Surrogate-model predictions

monoclinic HfO2 (P21/c), F_i interstitial beside substitutional Li on the Hf sublattice
functional: ML-estimated HSE06
remark: shallow levels aren't counted
-2/-4 level relative to the VBM: 2.53 eV

alpha-Al2O3 (R-3c), Al_O-O_i pair
functional: ML-predicted HSE06
remark: shallow levels aren't counted
+5/+4 level, VBM-referenced: 1.43 eV

4H-SiC, arsenic in place of one silicon atom paired with a tellurium atom occupying a carbon site
functional: estimated HSE06
binding energy for As_Si(+1) + Te_C(+2) → As_Si–Te_C(+3): -1.26 eV

wurtzite GaN, nearest-neighbor pair of Nb on the Ga site and a Fe atom occupying a Ga site
functional: surrogate HSE06
binding energy (positive if they attract) (Fe_Ga(0) + Nb_Ga(+2) → Fe_Ga–Nb_Ga(+2)): 0.12 eV